- Ca2In2O5 (space group R3m): ML-r2SCAN shifted to the HSE06 gap refractive index at 589 nm 1.9
- Ba<sub>7</sub>Ca<sub>19</sub>AlP<sub>7</sub>Pt<sub>7</sub> (space group P2/m, no. 10): ML-DFT (r2SCAN) daylight through a 10 nm film 48 %